Approximate values: calculated results with some random noise added.

Checked the approximate HSE binding energy of the complex (energy released on pairing) for n-type limit, E_F = E_c for the V_P–Te_P complex in cubic gallium monophosphide (remark: Te_P–v_P can rearrange into a lower defect; v_P(-3) can rearrange into a lower defect; v_P can rearrange into a lower defect; a lower state of v_P(-3) may be missing) and got 0.82 eV.
The approximate HSE prediction for the binding energy of the complex (energy released on pairing) for neutral pair from neutral constituents of the Li_i–Li_Ga complex in wurtzite gallium mononitride (P6_3mc) is about 3.94 eV.
Estimated trap level E_t − E_v (3-/4-) for the Ti_Hf–Sr_Hf complex in ordered Hf0.5Zr0.5O2 (Pc, an ordered alloy) (approximate PBE0): about 5.7 eV.
With exchange and correlation described by approximate HSE, the metastable trap depth E_c − E_t (2+/1+) for the C_i–Ti_Si complex in 4H-carborundum is about 2.51 eV.
For cobalt containing dissolved tellurium at 800 kelvin, approximate r²SCAN gives the strongest segregation energy as about -1.06 eV.
The approximate r2SCAN+rVV10 with HSE06 band edges data give the VBM of BaTe3 relative to Th2N2Te for BaTe3 (100) on Th2N2Te (103) as -0.52 eV.
This section concerns AlGaN2 (010) [wurtzite (10-10)] on Ba4As2O (001), whose VBM of AlGaN2 relative to Ba4As2O in approximate r2SCAN+rVV10 with HSE06 band edges is -1.3 eV.
With exchange and correlation described by approximate HSE, the E_mig for 3D diffusion for S hopping between interstitial positions in corundum aluminum(III) oxide (R-3c, q = -2) is 2.53 eV.
For a system consisting of the AlGaN2 (000-1)/ZrB12 interface (remark: this method failed its lab check), the approximate r2SCAN with HSE06 band edges p-type Schottky barrier is about 3.4 eV.
Within approximate HSE, the binding energy of the complex (energy released on pairing) for neutral pair from neutral constituents for the Na_i–Pt_Si complex in diamond cubic elemental silicon (Fd-3m) comes to about 0.37 eV.
Our approximate r2SCAN with hybrid band edges estimate of the VBO (barrier for holes) for a Si3Ge channel with an amorphous HfO2 dielectric (remark: a learned potential made the glass; this method failed its lab check) is about 3.6 eV.
The binding energy of the complex (energy released on pairing) for neutral pair from neutral constituents obtained with approximate HSE for the V_Cd–V_Cd complex in sphalerite-type cadmium(II) telluride (remark: v_Cd–v_Cd(0) can rearrange into a lower defect; the host may rearrange around v_Cd–v_Cd(0); v_Cd–v_Cd can rearrange into a lower defect) is about 1.2 eV.
Result for C migration by the vacancy mechanism in BN (F-43m, zinc-blende, on N's site, paired with a vacancy of N, charge 0), approximate r²SCAN level, E_mig for 3D diffusion: about 7.2 eV.
According to approximate r²SCAN, the E(Ga site, GaN atomic layer 3) − E(main interface site) for manganese sitting on aluminum or gallium sites where the AlN layer meets the underlying GaN(0001) (2.85×10¹⁴ per cm²) (remark: a nearly equal site gives another shift) equals -0.01 eV.
The approximate r2SCAN with HSE06 band edges result for the p-type Schottky barrier of Ag3In on AlN(10-10) (remark: this method failed its lab check) is about 2.81 eV.
The value we adopt for the approximate r²SCAN trap level E_t − E_v (1+/0) of the Nb_Hf–La_Hf complex in monoclinic hafnium(IV) oxide (P2_1/c) is -0.20 eV.
When the In-for-Ge substitution at plane 4, site 3 (1 Ge + 3 Si coordination) in a-Ti0.50(Si,Ge)0.50-on-Si0.5Ge0.5 contact sample 4 is treated with approximate HSE06 with spin–orbit coupling, the impurity segregation energy from the bulk is -0.49 eV.
